Estimated by a model fitted to DFT

- 4H-silicon carbide, Bi_C–O_C center: surrogate HSE06 hybrid DFT (remark: shallow levels aren't counted) transition level above valence band (0/-1) 2.69 eV
- zinc oxide, C_O–N_O center: surrogate HSE06 hybrid DFT binding energy (positive if they attract) (C_O(+1) + N_O(0) → C_O–N_O(+1)) 2.39 eV
- h-boron nitride, In_B–Cr_i center: estimated HSE06 hybrid DFT (remark: shallow levels aren't counted) transition level above valence band (+1/0) 2.93 eV
- silicon, C_i–Fe_i center: ML-predicted HSE06 hybrid DFT (remark: shallow levels aren't counted) transition level above valence band (0/-1) 1.04 eV
- YOF (R-3m), Ca migration by the interstitial mechanism, rhombohedral, charge +2: ML-r2SCAN meta-GGA migration barrier 1.94 eV
- zinc-blende boron arsenide, vacancy-assisted diffusion of substitutional cadmium on boron sites, 4- charge state: ML-estimated r2SCAN meta-GGA migration barrier 3.89 eV
- diamond (carbon), niobium on a lattice site next to vanadium on a lattice site: surrogate HSE06 hybrid DFT binding energy (positive if they attract) (between neutral defects) 2.35 eV
- indium phosphide, As_In–F_P center: estimated HSE06 hybrid DFT binding energy (positive if they attract) (between neutral defects) 1.53 eV
- ceria (cerium dioxide) (Fm-3m, No. 225), Mg_Ce–Va_Ce center: ML-HSE06 hybrid DFT binding energy (positive if they attract) (Mg_Ce(-2) + v_Ce(-1) → Mg_Ce–v_Ce(-3)) 0.65 eV
- HfO2 (Pca21), As migration by the vacancy mechanism, polar orthorhombic, on O's site, paired with a vacancy of O, charge -1: estimated r2SCAN meta-GGA migration barrier 3 eV
- germanium, nitrogen on a lattice site next to vanadium on a lattice site: ML-HSE06 hybrid DFT (remark: shallow levels aren't counted) transition level above valence band (0/-1) 0.74 eV
- bulk 2H-tungsten diselenide, silicon diffusing interstitially, neutral charge state: surrogate r2SCAN meta-GGA migration barrier 0.96 eV
- wurtzite GaN (P63mc), Zr on Ga's site next to interstitial H: ML-HSE06 hybrid DFT binding energy (positive if they attract) (Zr_Ga(+1) + H_i(+1) → Zr_Ga–H_i(+2)) -0.24 eV
- hexagonal lanthana, C_O–Li_La center: ML-predicted HSE06 hybrid DFT (remark: shallow levels aren't counted) transition level above valence band (+5/+4) 0.1 eV
- monoclinic zirconium dioxide (P21/c, No. 14), In_Zr–Si_O center: ML-predicted HSE06 hybrid DFT (remark: shallow levels aren't counted) transition level above valence band (-2/-3) 3.55 eV
- beta-Ga2O3 (C2/m), interstitial H next to interstitial Li: estimated HSE06 hybrid DFT binding energy (positive if they attract) (Fermi level at mid-gap) -0.23 eV
- aluminum arsenide, Va_As–N_i center: estimated HSE06 hybrid DFT (remark: shallow levels aren't counted) transition level above valence band (0/-1) 1.75 eV
- aluminum nitride, Mn_Al–Zn_Al center: ML-HSE06 hybrid DFT binding energy (positive if they attract) (Fermi level at the valence band's top) 0.08 eV
- theta-Al2O3 (C2/m), interstitial Be next to interstitial H: ML-predicted HSE06 hybrid DFT (remark: shallow levels aren't counted) transition level above valence band (+3/+1) 2.75 eV
- alpha-beryllium oxide, B_Be–Cr_i center: ML-predicted HSE06 hybrid DFT binding energy (positive if they attract) (B_Be(-1) + Cr_i(0) → B_Be–Cr_i(-1)) 2.61 eV
- α-SnO (P4/nmm), C on O's site next to Ga on Sn's site: estimated HSE06 hybrid DFT binding energy (positive if they attract) (between neutral defects) 0.62 eV
- bixbyite yttria, C_Y–Na_Y center: estimated HSE06 hybrid DFT binding energy (positive if they attract) (Fermi level at mid-gap) 0.97 eV
- bixbyite scandia, cobalt diffusing interstitially, 2+ charge state: ML-r2SCAN meta-GGA migration barrier 1.37 eV
- monoclinic ordered Hf0.5Zr0.5O2 (Pc, No. 7), La_Zr–Va_Zr center, ordered alloy phase: surrogate HSE06 hybrid DFT (remark: shallow levels aren't counted) transition level above valence band (-1/-2) 1.84 eV